Surrogate-model predictions

We ran ML-r²SCAN+rVV10 on an Au(110)/Ni$_3$C(01$\bar{1}$2) junction and found that its work of separation W$_{sep}$ is 3.24 J m-2.
When a Sr$_2$PdO$_3$(001)/AlF$_3$(0001) junction is calculated with ML-r²SCAN+rVV10, the work of separation W$_{sep}$ is 0.47 J m-2.
We ran ML-r²SCAN+rVV10 on P6/mmm MgB2(10-11) on Pm-3n Nb3Au(110) and found that its work of separation W$_{sep}$ is 4.15 J m-2.
When a Ti$_2$GaC(0001)/Rh(100) junction is calculated with ML-r²SCAN+rVV10, the work of separation W$_{sep}$ is 6.37 J m-2.
When an Ag$_2$BaS$_2$(10$\bar{1}$1)/BeAl$_2$O$_4$(100) junction is calculated with ML-r²SCAN+rVV10, the work of separation W$_{sep}$ is 1.34 J m-2.
When a Lu$_2$O$_3$(100)/BaBr$_2$(100) junction is calculated with ML-r²SCAN+rVV10, the work of separation W$_{sep}$ is 1.06 J m-2.
We ran ML-r²SCAN+rVV10 on a TaMoN(001)/Mo$_2$N(101) junction and found that its work of separation W$_{sep}$ is 3.18 J m-2.
We ran ML-r²SCAN+rVV10 on a TiRe(100)/Pt(111) junction and found that its work of separation W$_{sep}$ is 5.63 J m-2.
When a K$_3$As(0001)/CeO$_2$(111) junction is calculated with ML-r²SCAN+rVV10, the work of separation W$_{sep}$ is 0.65 J m-2.
When a hexagonal Co(10$\bar{1}$0)/CoPt(100) junction is calculated with ML-r²SCAN+rVV10, the work of separation W$_{sep}$ is 3.84 J m-2.
We ran ML-r²SCAN+rVV10 on Fm-3m BaS(100) on I-42d CuInTe2(110) and found that its work of separation W$_{sep}$ is 0.4 J m-2.
We ran ML-r²SCAN+rVV10 on a LiC(011)/AgAlSe$_2$(101) junction and found that its work of separation W$_{sep}$ is 0.56 J m-2.
We ran ML-r²SCAN+rVV10 on a ScGe$_2$(001)/Ca(110) junction and found that its work of separation W$_{sep}$ is 1.97 J m-2.
We ran ML-r²SCAN+rVV10 on a Mo(100)/TiAl$_3$(001) junction and found that its work of separation W$_{sep}$ is 4.23 J m-2.
We ran ML-r²SCAN+rVV10 on a NiGe(011)/LaSeF(10$\bar{1}$0) junction (remark: this method failed a lab check: work of separation) and found that its work of separation W$_{sep}$ is 0.4 J m-2.
When an YGa$_2$(11$\bar{2}$0)/Cu$_3$Al(021) junction is calculated with ML-r²SCAN+rVV10, the work of separation W$_{sep}$ is 2.53 J m-2.
We ran ML-r²SCAN+rVV10 on P21/m ZrTe3(001) on I-42d AgAlS2(101) (remark: this method failed a lab check: work of separation) and found that its work of separation W$_{sep}$ is 0.35 J m-2.
When K-terminated KMgF$_3$(001) with an Ag(111) overlayer is calculated with ML-r²SCAN+rVV10 (remark: this method failed a lab check: a work of adhesion's change between two substrates), the work of separation W$_{sep}$ is 0.28 J m-2.
We ran ML-r²SCAN+rVV10 on Fm-3m YSb(100) on Fddd TiSi2(111) and found that its work of separation W$_{sep}$ is 1.01 J m-2.
We ran ML-r²SCAN+rVV10 on a Zr$_3$Al$_3$C$_5$(0001)/Sb$_2$Se$_3$(100) junction (remark: this method failed a lab check: work of separation) and found that its work of separation W$_{sep}$ is 1.51 J m-2.
When P-421c Pd4S(001) on P63mc ZnO(10-10) is calculated with ML-r²SCAN+rVV10 (remark: this method failed a lab check: work of separation), the work of separation W$_{sep}$ is 1.85 J m-2.
We ran ML-r²SCAN+rVV10 on a BiInO$_3$(010)/Mg$_2$Sn(110) junction and found that its work of separation W$_{sep}$ is 1.85 J m-2.
When a Pd$_3$B(010)/ε-GaSe(0001) junction is calculated with ML-r²SCAN+rVV10 (remark: this method failed a lab check: work of separation), the work of separation W$_{sep}$ is 0.92 J m-2.
We ran ML-r²SCAN+rVV10 on a MoB$_2$(10$\bar{1}$1)/Pb(110) junction and found that its work of separation W$_{sep}$ is 2.22 J m-2.
We ran ML-r²SCAN+rVV10 on Fd-3m HfMo2(110) on P-4m2 Ga2AsP(100) [zincblende (110)] (remark: this method failed a lab check: work of separation) and found that its work of separation W$_{sep}$ is 3.52 J m-2.
We ran ML-r²SCAN+rVV10 on an Y$_2$BiO$_2$(101)/ZrTe$_5$(010) junction and found that its work of separation W$_{sep}$ is 0.65 J m-2.
We ran ML-r²SCAN+rVV10 on an InBr(010)/Ba$_2$ZnBi$_2$(010) junction and found that its work of separation W$_{sep}$ is 0.53 J m-2.
When I-42d CuAlSe2(110) on I-42d CuGaS2(110) is calculated with ML-r²SCAN+rVV10, the work of separation W$_{sep}$ is 1.26 J m-2.
We ran ML-r²SCAN+rVV10 on a MoC(10$\bar{1}$1)/TmTl(110) junction and found that its work of separation W$_{sep}$ is 2.96 J m-2.
When a Pt(100)/Li$_2$CeP$_2$(10$\bar{1}$1) junction is calculated with ML-r²SCAN+rVV10 (remark: this method failed a lab check: work of separation), the work of separation W$_{sep}$ is 3 J m-2.
When a Be(10$\bar{1}$1)/Ga$_2$AsP(112) [zincblende (110)] junction is calculated with ML-r²SCAN+rVV10 (remark: this method failed a lab check: work of separation), the work of separation W$_{sep}$ is 1.41 J m-2.
When a Pt$_3$Si(11$\bar{1}$)/AgBr(100) junction is calculated with ML-r²SCAN+rVV10 (remark: this method failed a lab check: work of separation), the work of separation W$_{sep}$ is 1.29 J m-2.